Values estimated by a neural network for materials that may not exist (not first-principles results).

Calculations on monoclinic Au$_2$GeMoO$_6$ (C2/m) with ML-DFT-r2SCAN yield a shear elastic modulus of 37 GPa.
Calculations on triclinic TcSi$_{23}$O$_{44}$(BO$_3$) (P1) with ML-DFT-r2SCAN yield a shear elastic modulus of 33 GPa.
Calculations on Si24H26N4 (P-1) with ML-r²SCAN+rVV10 yield a shear elastic modulus of 8 GPa.
With ML-DFT-r2SCAN, we obtain for BaCa9Ag3Pt4O21 (Pmm2) a shear elastic modulus of 51 GPa.
Calculations on rhombohedral Ho$_3$AlO$_6$ (R-3) with ML-DFT-r2SCAN yield a shear elastic modulus of 74 GPa.
With ML-r²SCAN+rVV10, we obtain for monoclinic MgZnP$_2$Se$_6$ (P2$_1$) a shear elastic modulus of 17 GPa.
With ML-r²SCAN+rVV10, we obtain for monoclinic HfPtSeS$_5$ (P2$_1$/c) a shear elastic modulus of 18 GPa.
With ML-DFT-r2SCAN, we obtain for orthorhombic La$_{13}$Y$_4$Mg$_5$Cu$_2$ (Imm2) a shear elastic modulus of 17 GPa.
Calculations on monoclinic BaGaN$_2$ (C2/c) with ML-DFT-r2SCAN yield a shear elastic modulus of 27 GPa.
Calculations on rhombohedral Fe$_2$Co$_2$C$_3$ (R-3c) with ML-DFT-r2SCAN yield a shear elastic modulus of 105 GPa.
With ML-DFT (LDA), we obtain for hexagonal Y$_5$Pb$_4$ (P6$_3$/mcm) a shear elastic modulus of 35 GPa.
With ML-DFT-r2SCAN, we obtain for monoclinic NaScGa$_7$Ag$_7$O$_{16}$ (C2/m) a shear elastic modulus of 47 GPa.
Calculations on tetragonal BaLa$_5$Al$_2$O$_2$ (P4/mmm) with ML-r²SCAN+rVV10 yield a shear elastic modulus of 35 GPa.
Calculations on Ba6Mn9CoSn2 (P-42m) with ML-r²SCAN+rVV10 yield a shear elastic modulus of 15 GPa.
With ML-DFT-r2SCAN, we obtain for orthorhombic La$_3$Rh$_4$P$_4$ (Immm) a shear elastic modulus of 64 GPa.
With ML-DFT-r2SCAN, we obtain for trigonal LiCaPd$_2$Sb$_2$ (P-3m1) a shear elastic modulus of 25 GPa.